Ni3Pt4Ga (space group I4/mmm) | ML-r2SCAN | plasma energy 4.6 eV
YZrCu6 (space group P4/mmm) | ML-r2SCAN | plasma energy 4.3 eV